ordered Mg0.75Zn0.25Se (space group P-43m, No. 215), Al-for-Zn substitution / ML-HSE06 (remark: further charges may be stable) / (+/0) level relative to the valence band maximum 3.24 eV
La41As23Se36 glass (at.%) / ML-r²SCAN with HSE06's shift (remark: a learned potential made the glass; this method failed a lab check) / predicted Tauc bandgap Eg 2.05 eV
TlInCl4 (space group P2/c) / ML-r²SCAN+rVV10 / mh* 1.82 m_0
Mg3Mo2O7 (space group Cc, No. 9) / ML-r²SCAN+U and HSE06 / electronic part of the relative permittivity (εel) 4.73
AsIrO6Sr (space group P312, No. 149) / ML-r²SCAN+U (remark: without LO-TO splitting) / top zone-centre optical mode 710 cm⁻¹
Sc2CuGaO5 (space group P31m) / ML-HSE06 / predicted band-gap energy 2.90 eV
Cu5FeAlRh5O13 (space group P3m1), at 300 K / ML-r²SCAN+U / lattice thermal conductivity κl in the absence of isotopic disorder 35 W/(m K)
CaCuIn6 (space group P4/mmm, No. 123), (210) surface plane / ML-r2SCAN / E_surf 0.55 J/m^2
WS2 monolayer on a HfTe2 electrode / ML-r²SCAN+rVV10 with HSE06 band edges (remark: this method failed a lab check) / n-type Schottky barrier height 1.06 eV
Al5Ho4LiMnPu (space group I4/mmm, No. 139) / ML-r²SCAN, quasi-harmonic to first order / direction-averaged linear expansion coefficient αL(300 K) computed with the r2SCAN functional 13.4 ppm/°C
Bi2O3–WO3–ZrO2 glass (29.9 mol% Bi2O3, 39 mol% WO3, 31.2 mol% ZrO2) / ML-r2SCAN (remark: a learned potential made the glass) / dielectric constant κ (static) 20.5
AgAlMg2Se4 (space group I-42m, No. 121), Al hopping between interstitial positions, ion charge: 1, path: the easiest / ML-HSE06 on a learned potential's paths / migration barrier 0.99 eV
K2HgO2(110)/ScAlN2(100) [wurtzite (11-20)] heterostructure, lattice match 2 / ML-r²SCAN+rVV10 with HSE06 band edges / ΔEv (K2HgO2 relative to ScAlN2) -1.71 eV
P2S6Ti (space group R3, No. 146) / ML-r2SCAN / ε_elec from r2SCAN 7.20
CaSrGe (space group Pnma), (001) surface / ML-r2SCAN / ionization energy 2.48 eV
B4Ba2BiGa3 (space group P-4m2, No. 115) / ML-r2SCAN / Drude plasma frequency 3.99 eV